Estimated by a model fitted to DFT

## LaGaO3(010)–Co(0001) interface
surrogate r²SCAN+rVV10 results
remark: this method failed a lab check: a work of adhesion's change between two substrates
work of separation (WoS): 1.98 J m⁻²

## rhombohedral Bi(0001)/orthorhombic ThSe2(001) interface
surrogate r²SCAN+rVV10 results
remark: this method failed a lab check: work of separation
work of interfacial separation: 0.63 J m⁻²